Estimated by a model fitted to DFT

Crystal, System, Functional, Remark, Result
low quartz (SiO2), interstitial O next to interstitial Si, ML-estimated HSE06, shallow levels aren't counted, ε(0/-1) above the valence band maximum 5.47 eV
m-HfO2, nearest-neighbor pair of a Ta atom occupying a Hf site and Nb on the Hf site, estimated HSE06, shallow levels aren't counted, +1/0 ionization level above the VBM 4.25 eV
theta-Al2O3, F_O-Re_Al complex, estimated HSE06, shallow levels aren't counted, thermodynamic charge transition level (+2/+1) from the valence band 3.18 eV